crystal & method & valence band offset (film relative to the substrate) [eV] \\
\hline
M-LiTa$_3$O$_8$(110) on hexagonal YCuO$_2$(11-20) & ML-r2SCAN+rVV10 with HSE06 band edges & -2.7 \\